{"compound": "VP4 on InGaAs2(001)", "method": "ML-r2SCAN meta-GGA", "interfacial energy per unit area (γ_int) [J m⁻²]": 1.04}
{"compound": "La on AlP(001)", "method": "ML-r2SCAN meta-GGA", "interfacial energy per unit area (γ_int) [J m⁻²]": -2.21}